Rough figures, taken from calculations and perturbed at random

approximate HSE06 predicts that the H_i defect with one Si atom in place of a host Ge atom as its nearest neighbour in quartz-type GeO2 (remark: the host may rearrange around Si_Ge–H_i(-1); the host may rearrange around H_i(-1)) has an energy gain upon Si_Ge(0) + H_i(-1) → Si_Ge–H_i(-1) of 0.32 eV.
approximate HSE06 predicts that the C_Ga-F_N pair in wurtzite GaN (P63mc) has a reaction energy gain for C_Ga(+1) + F_N(+1) → C_Ga–F_N(+2) of 1.78 eV.
approximate HSE06 gives S at an O site next to a Li_i interstitial in monoclinic HfO2 (remark: S_O–Li_i(+7) may not be converged; the host may rearrange around S_O–Li_i(+7); the host may rearrange around S_O(+6); S_O(+6) may not be converged; a level of S_O–Li_i may be missing) a pair binding energy (S_O(+6) + Li_i(+1) → S_O–Li_i(+7)) of -1.54 eV.
approximate HSE06 predicts that substitutional zirconium on the aluminum sublattice beside substitutional germanium on the aluminum sublattice in α-Al2O3 has a fixed-charge binding energy (q = -2) of 1.4 eV.
approximate HSE06 gives Al on In's site next to Zn on In's site in bixbyite In2O3 a fixed-charge binding energy for Al_In(0) + Zn_In(-1) → Al_In–Zn_In(-1) of -0.27 eV.
approximate HSE06 predicts that O on C's site next to Si on C's site in 4H-SiC has a binding energy of the neutral pair of 1.64 eV.
approximate HSE06 predicts that Al replacing a Ge atom paired with an O atom at an interstitial site in germanium has a pair binding energy at total charge -1 of 1.01 eV.
approximate HSE06 gives Ga replacing a Si atom next to a Co atom at an interstitial site in silicon a binding energy (positive if they attract) (between neutral defects) of 1.62 eV.
approximate HSE06 gives a S_N substitution next to Y substituting for Al in wurtzite AlN (P63mc) a binding energy (positive if they attract) (between neutral defects) of -0.72 eV.
approximate HSE06 predicts that the In monovacancy and W at a site normally held by In on neighbouring sites in InGaZnO4 (P2/m) (an ordered alloy) (remark: W_In(+3) may not be converged) has a binding energy (positive if they attract) (W_In(+3) + v_In(-3) → W_In–v_In(0)) of 4.1 eV.
approximate HSE06 predicts that the O-on-F substitution adjacent to a vacant F site in cubic CaF2 (remark: the host may rearrange around O_F–v_F(+2); the host may rearrange around O_F(+1)) has a binding energy associated with O_F(+1) + v_F(+1) → O_F–v_F(+2) of -0.21 eV.
approximate HSE06 gives Si at a Ga site beside O on the P site in zinc-blende GaP (F-43m) (remark: O_P–Si_Ga(-2) has rearranged away from the named sites) a complex binding energy with E_F at the conduction band's bottom of 1.99 eV.
approximate HSE06 predicts that Zn substituting for Sn in the first coordination shell of the Zn-on-Sn substitution in rutile SnO2 (remark: the host may rearrange around Zn_Sn–Zn_Sn(0)) has a E_B (neutral) of 1.36 eV.
approximate HSE06 predicts that Cl on S's site next to a vacancy of W in bulk 2H-WS2 has a binding energy (positive if they attract) (Cl_S(+1) + v_W(-2) → Cl_S–v_W(-1)) of 2.39 eV.
approximate HSE06 predicts that Sn on Si's site next to interstitial Li in α-quartz SiO2 (P3221) has a binding energy associated with Sn_Si(-1) + Li_i(+1) → Sn_Si–Li_i(0) of 1.35 eV.
approximate HSE06 gives Ga in place of one Sb atom paired with a Te atom occupying a Sb site in zinc-blende GaSb (remark: Ga_Sb(0) may not be converged) a binding energy (positive if they attract) (between neutral defects) of 0.88 eV.